Values estimated by a neural network for known or invented materials

With ML-r2SCAN, we obtain for LaS on AlN(0001) an interface energy per unit area of 1.71 J m⁻².

Calculations on the (10-1) surface of Ca2MnReO6 (space group P21/c) with ML-r2SCAN yield an electron work function of 4.14 eV.

With ML-HSE06 + spin-orbit coupling, we obtain for Al0.1875Ga0.8125Sb/In0.25Al0.75As0.5Sb0.5 on InP(001) (remark: this method failed a lab check) a conduction-band offset (In0.25Al0.75As0.5Sb0.5 minus Al0.1875Ga0.8125Sb) of 0.03 eV.

Calculations on As2Mg5Si(0001) surface (space group R-3m, No. 166) with an ML model of the study of adsorption in HSE06+D4 (starting from r2SCAN+rVV10's structures) yield an energy of adsorption of carbon from D4-corrected HSE06 of 4.47 eV.

Calculations on Br6InSrY (space group P-31c, No. 163) with ML-HSE06 yield an estimated bandgap energy of 3.89 eV.

With ML-r2SCAN+rVV10, we obtain for Fe3Al2Si4 (010) [Cmcm] deposited on Bi2Te2Se (0001) [R-3m] (remark: this method failed a lab check) an ideal work of separation (W_sep) of 1.22 J m⁻².

Calculations on Ge2OSe2 (space group Cc, No. 9) with ML-r2SCAN+rVV10 yield a mean κ_lat at 300 K with no phonon–isotope scattering (r2SCAN phonon BTE) of 1.34 W m-1 K-1.

With ML-r2SCAN, we obtain for amorphous silicon yttrium strontium oxynitride (Si0.75Y0.15Sr0.1O1.01N0.544) (remark: a learned potential made the glass) an estimated energy gap including band tails of 3.54 eV.